* tetragonal Mg14PbSn [P4/mmm, #123]: ML-r2SCAN meta-GGA resistivity × MFP along the best axis 12.2 ×10⁻¹⁶ Ω m²
* trigonal MnZn2Ag2F9 [P-31c, #163]: ML-r2SCAN meta-GGA shear wave velocity 1.87 km s⁻¹
* amorphous Si84Nb16 oxide: ML-r2SCAN+rVV10 (remark: a learned potential made the glass) average distance between bonded atoms 1.678 Å
* trigonal CaPt2ZnSi2 [P-3m1, #164]: ML-r2SCAN meta-GGA ε2 at 633 nm 11.3
* tetragonal IrPt3 [P4/mmm, #123]: ML-r2SCAN meta-GGA 633 nm reflectance 79.2 %
* tetragonal CaSc4Pd5 [P4/mmm, #123]: ML-r2SCAN meta-GGA Young's modulus of elasticity 99 GPa
* hexagonal TiTc3Ag56Pt4 [P-6m2, #187]: ML-r2SCAN meta-GGA volume-normalized absorption cross section of a small nanosphere in water (700–1350 nm) 2.87 μm²/μm³
* triclinic Na2TmV2B3O12 [P-1, #2]: ML-r2SCAN meta-GGA (remark: 4f levels left out) predicted direct gap Eg,dir with spin-orbit coupling included 3.14 eV
* tetragonal LuNiGePt5 [I41/amd, #141]: ML-r2SCAN meta-GGA 450 nm reflectance 57.2 %
* rhombohedral SrB2O4 [R3c, #161]: ML-r2SCAN shifted to the HSE06 gap double refraction at long wavelengths 0.067
* monoclinic CuTlW2O8 [C2/c, #15]: ML-r2SCAN meta-GGA e⁻ polaron eff. mass 2.03 m₀
* AlAs/Si0.0625Ge0.9375 on GaAs(001): ML-HSE06 + spin-orbit coupling predicted energy gap of AlAs 1.96 eV
* Pt(001) bonded to VC(001) (rock salt type): ML-r2SCAN+rVV10 (remark: this method failed a lab check) work of adhesion (capped at twice the metal surface energy) 3.30 J/m^2
* orthorhombic Ga2S [Cmcm, #63]: ML-r2SCAN meta-GGA unscreened Drude plasma frequency ħω_p 4.02 eV
* P21/m ZrTe3(001) on R3m ZrCl2(0001), fit 2: ML-r2SCAN+rVV10 interface dipole Δ 0.61 eV
* tetragonal Na5Y4InP2O15 [P-4m2, #115]: ML-r2SCAN meta-GGA 66 component of the elastic stiffness tensor in Voigt notation 47.9 GPa
* orthorhombic CaIrGa2Al2 [Pmma, #51]: ML-r2SCAN meta-GGA predicted electronic band gap Eg with SOC included 0.00 eV
* Rb8Sn5S [I-4]: ML-r2SCAN+rVV10 Young's modulus of elasticity 17.9 GPa
* tetragonal Fe5GaAl2 [I4/mmm, #139]: ML-r2SCAN meta-GGA resistivity × MFP along the best axis 9.6 ×10⁻¹⁶ Ω m²
* tetragonal Sc2Pd2Ag2AuIn [P-4m2, #115]: ML-r2SCAN meta-GGA bulk modulus of elasticity 119 GPa
* CeCd4 [I4/mmm]: ML-r2SCAN meta-GGA bulk-to-shear modulus ratio 3.08
* rhombohedral Sr4Zr3PuN8 [R-3m, #166]: ML-r2SCAN meta-GGA me* (∥ ab) 0.53 m₀
* hexagonal BaZn(TiO3)F2 [P63/m, #176]: ML-r2SCAN meta-GGA mh* (ab plane) 3.4 m₀
* RbNi3Sn3 [Pmmn]: ML-r2SCAN meta-GGA DOS at the Fermi level (SOC included) 0.453 per eV per atom